Surrogate-model predictions

[ML-HSE06] MgO, Fe atom at an interstitial site in charge state +3, rock-salt: migration enthalpy = 0.8 eV
[ML-r2SCAN] HfO2 [P21/c], S migration by the vacancy mechanism, monoclinic, on O's site, paired with a vacancy of O, charge -2: kinetic barrier to long-range diffusion = 3.35 eV
[ML-HSE06] Cu2O [Pn-3m], interstitial Mo diffusion, cuprite, charge +3: migration barrier = 1 eV
[ML-estimated r2SCAN] TaC [Fm-3m], F on interstitial sites, rock-salt: migration enthalpy = 1.28 eV
[ML-r2SCAN] CdTe [F-43m], migration of interstitial Pt, zinc-blende, charge 0: migration barrier = 0.67 eV
[ML-predicted HSE06] BN [P63/mmc], interstitial Nb atom carrying total charge +3, hexagonal: migration barrier = 0.8 eV
[estimated r2SCAN] Co, C(Co) diffusing via V(Co), hcp: kinetic barrier to long-range diffusion = 0.92 eV
[ML-estimated HSE06] Al2O3 [R-3c], Pd_int in charge state +4, corundum: rate-limiting migration barrier = 4.03 eV
[ML-estimated HSE06] SiC [F-43m], Sn_C bound to a nearest-neighbour C vacancy in the -1 charge state, 3C: energy barrier for diffusion (excluding formation) = 6.07 eV
[surrogate r2SCAN] SiGe [F-43m], S_int(+1), ordered zinc-blende: migration enthalpy = 1.39 eV
[ML-r2SCAN] Ir, F on interstitial sites, fcc: migration barrier = 0.55 eV
[estimated HSE06] BeO, interstitial Ta atoms, q = +5, wurtzite: migration energy = 3.55 eV
[surrogate r2SCAN] ZnS, diffusing Zr interstitials carrying total charge +4, zinc-blende: activation energy for migration = 1.82 eV
[ML-predicted r2SCAN] ZnTe [F-43m], interstitial Nb atoms in charge state +2, zinc-blende: activation energy for migration = 1.52 eV
[ML-predicted HSE06] TiO2 [P42/mnm], Au in interstitial configuration with charge +2, rutile: hopping barrier for long-range diffusion = 0.96 eV
[estimated HSE06] GeO2, Se interstitial [-2], α-quartz: migration energy = 0.55 eV
[estimated r2SCAN] zinc-blende GaAs, I_As bound to a nearest-neighbour As vacancy in the -3 charge state: migration energy = 3.12 eV
[ML-predicted HSE06] SnO2 [P42/mnm], migration of interstitial K, rutile, charge +1: long-range migration barrier = 0.49 eV
[ML-HSE06] Y3Al5O12 [Ia-3d], +3 state of interstitial Nb atoms, garnet: rate-limiting migration barrier = 1.46 eV
[ML-estimated HSE06] ZnSe, Ge on Zn moving with a neighbouring V_Zn in charge state -2, zinc-blende: activation energy for migration = 1.68 eV
[ML-r2SCAN] InGaAs2, B_i in the +3 charge state, ordered zinc-blende: rate-limiting migration barrier = 1.15 eV
[surrogate r2SCAN] Si, Ge interstitial [+1], diamond-cubic: migration barrier = 0.77 eV
[ML-predicted HSE06] ZrO2, interstitial Se atoms with charge +4, monoclinic: migration barrier = 2.62 eV
[surrogate r2SCAN] HfZrO4 [Pc], Cr(i)(+2), ordered ferroelectric: hopping barrier for long-range diffusion = 2.38 eV
[ML-estimated HSE06] Si3N4 [P63/m], I migration by the vacancy mechanism, β-phase, on N's site, paired with a vacancy of N, charge +3: rate-limiting migration barrier = 4.94 eV
[surrogate r2SCAN] Si2N2O [Cmc21], migration of interstitial Ga, orthorhombic, charge 0: diffusion barrier = 0.67 eV
[estimated r2SCAN] germanium, interstitial Nb atoms [+2]: activation energy for migration = 1.49 eV
[estimated HSE06] GaN, interstitial Ru atoms in the 0 charge state, wurtzite: migration barrier = 1.25 eV
[ML-predicted HSE06] C [Fd-3m], Al_C–V_C complex carrying total charge -1, diamond-cubic: migration barrier = 8.53 eV
[ML-estimated HSE06] YF3 [Pnma], Pd migration by the interstitial mechanism, orthorhombic, charge +3: migration barrier = 1.97 eV
[surrogate HSE06] zinc-blende AlAs, C_i in the +2 charge state: hopping barrier for long-range diffusion = 0.99 eV
[ML-r2SCAN] zircon, ZrSiO4, +4 state of interstitially diffusing Hf: energy barrier for diffusion (excluding formation) = 1.07 eV